H6O6PbTi8 (space group P-1)
functional: ML-r2SCAN+rVV10
vibrational contribution to the free energy at 50 K: 104.9 meV per atom

Ni5RhZn4 (space group P4/mmm)
functional: ML-r2SCAN
CIELAB lightness L*: 82.8

TaCu (space group P21/m)
functional: ML-r2SCAN
interband contribution to ε_2 at 2 eV: 21.5

Fm-3m TiC(100) on P42/mnm ZnSb2O6(100)
functional: ML-r2SCAN+rVV10 with HSE06 band edges
remark: this method failed a lab check
p-SBH: 3.01 eV